Surrogate-model predictions

- anatase TiO2, Be_Ti-V_Ti complex: surrogate HSE06 binding energy of the neutral pair 1.08 eV
- wurtzite ZnO (P63mc), La on Zn's site next to Mg on Zn's site: ML-HSE06 binding energy in the neutral charge state 0.02 eV
- cubic GaAs, C in place of one As atom paired with Zr substituting for Ga: ML-HSE06 binding energy (positive if they attract) (between neutral defects) 1.84 eV
- alpha-quartz GeO2, Zr_Ge substitutional defect paired with Mg on the Ge sublattice at nearest-neighbour distance: estimated HSE06 binding energy evaluated at the conduction band's bottom 0.17 eV
- InGaZnO4 (P2/m), single Zn vacancy next to an interstitial O atom, an ordered alloy: estimated HSE06 binding energy with the Fermi level at mid-gap 1.34 eV
- 4H-SiC (P63mc), boron atom occupying a silicon site next to palladium in place of one silicon atom: ML-HSE06 fixed-charge binding energy for B_Si(-1) + Pd_Si(0) → B_Si–Pd_Si(-1) 0.23 eV
- β-Ga2O3, Cu occupying one Ga site and a single Y atom replacing Ga on neighbouring sites: estimated HSE06 reaction energy gain for Cu_Ga(+1) + Y_Ga(0) → Cu_Ga–Y_Ga(+1) 0.16 eV
- diamond, Bi at a site normally held by C as a nearest neighbour of In occupying one C site: ML-estimated HSE06 binding energy with pair and constituents neutral 3.28 eV
- cubic ZnTe, one Ge atom in place of a host Zn atom as a nearest neighbour of an extra Na atom between lattice sites: ML-HSE06 binding energy (positive if they attract) (Ge_Zn(+2) + Na_i(+1) → Ge_Zn–Na_i(+3)) -0.66 eV
- wurtzite AlN, Sc substituting for Al directly beside the Ba-on-Al substitution: surrogate HSE06 defect-pair binding energy for Ba_Al(+2) + Sc_Al(0) → Ba_Al–Sc_Al(+2) 0.06 eV
- h-BN (P63/mmc), nearest-neighbor pair of a Be_B substitution and silver substituting for boron: ML-predicted HSE06 binding energy (positive if they attract) (Ag_B(-2) + Be_B(-1) → Ag_B–Be_B(-3)) -1.56 eV
- 2H-WSe2 (P63/mmc), carbon atom at an interstitial site beside chlorine on the selenium site: estimated HSE06 energy lowering upon pairing, Cl_Se(+1) + C_i(0) → Cl_Se–C_i(+1) 0.64 eV
- diamond-cubic Ge (Fd-3m), Zn on Ge's site next to interstitial Be: ML-predicted HSE06 pair binding energy (Zn_Ge(-2) + Be_i(+2) → Zn_Ge–Be_i(0)) 1.58 eV
- monoclinic HfO2, Te on O's site next to a vacancy of Hf: surrogate HSE06 energy lowering upon pairing, Te_O(+4) + v_Hf(0) → Te_O–v_Hf(+4) 8.21 eV
- alpha-quartz SiO2 (P3221), Ba substituting for Si next to substitutional I on the O sublattice: ML-estimated HSE06 binding energy (positive if they attract) (Ba_Si(+1) + I_O(+1) → Ba_Si–I_O(+2)) 3.6 eV
- monoclinic ZrO2, nearest-neighbour configuration of B occupying one Zr site and the Sc-on-Zr substitution: surrogate HSE06 binding energy (positive if they attract) (Fermi level at the conduction band's bottom) -0.17 eV
- zinc-blende BAs, scandium atom occupying a boron site beside carbon on the arsenic site: ML-predicted HSE06 binding energy (positive if they attract) (C_As(-1) + Sc_B(0) → C_As–Sc_B(-1)) 0.76 eV
- 3C-GaP, complex of substitutional Sn on the Ga sublattice and Zn substituting for Ga: ML-HSE06 binding energy of the pair in charge state 0 0.36 eV
- diamond cubic Si (Fd-3m), Be_Si-Pt_Si complex: ML-estimated HSE06 binding energy (positive if they attract) (Be_Si(-2) + Pt_Si(+1) → Be_Si–Pt_Si(-1)) 1.23 eV
- HfZrO4 (Pc), Ga occupying one O site in the first coordination shell of La substituting for Zr, an ordered alloy: ML-estimated HSE06 energy released by the reaction Ga_O(-2) + La_Zr(-1) → Ga_O–La_Zr(-3) -0.03 eV
- alpha-SnO, Cu on Sn's site next to interstitial Mn: surrogate HSE06 neutral-state association energy 1.4 eV
- beta-trisilicon tetranitride (P63/m), vanadium interstitial paired with a substitutional calcium impurity at the silicon site: ML-HSE06 complex binding energy (neutral defects, positive = bound) 6.2 eV
- cubic Y2O3 (Ia-3), nearest-neighbour pair of one P atom in place of a host O atom and the C interstitial: ML-predicted HSE06 binding energy for P_O(+1) + C_i(+2) → P_O–C_i(+3) 3.01 eV
- α-Al2O3, Ca_Al-Na_Al complex: ML-estimated HSE06 binding energy associated with Ca_Al(-1) + Na_Al(0) → Ca_Al–Na_Al(-1) 0.92 eV
- hexagonal GaN, Mn substituting for Ga paired with Cl on the N sublattice at nearest-neighbour distance: surrogate HSE06 complex binding energy for total charge +1 1.49 eV
- wurtzite BeO (P63mc), nearest-neighbor pair of interstitial H and an As_Be substitution: estimated HSE06 binding energy with pair and constituents neutral 4 eV
- rock-salt MgO, complex of B replacing a Mg atom and an extra, interstitial Li atom: ML-HSE06 binding energy (positive if they attract) (B_Mg(-2) + Li_i(+1) → B_Mg–Li_i(-1)) 2.12 eV
- bixbyite Sc2O3, nearest-neighbor pair of Zn substituting for Sc and Sb on the Sc site: surrogate HSE06 energy gain upon Sb_Sc(+2) + Zn_Sc(0) → Sb_Sc–Zn_Sc(+2) 0.34 eV
- ceria (CeO2) (Fm-3m), complex of carbon substituting for oxygen and an I_O substitution: surrogate HSE06 complex binding energy, C_O(+2) + I_O(+1) → C_O–I_O(+3) 0.87 eV
- bixbyite In2O3, iron at an indium site next to magnesium in place of one indium atom: estimated HSE06 binding energy for all-neutral constituents 0.44 eV
- zinc-blende InP, interstitial In next to interstitial Ni: ML-estimated HSE06 complex binding energy with E_F at the conduction band's bottom 0.37 eV
- zinc-blende ZnSe, nearest-neighbour configuration of substitutional Sn on the Zn site and substitutional Sn on the Zn site: ML-estimated HSE06 fixed-charge binding energy for Sn_Zn(0) + Sn_Zn(+2) → Sn_Zn–Sn_Zn(+2) 0.36 eV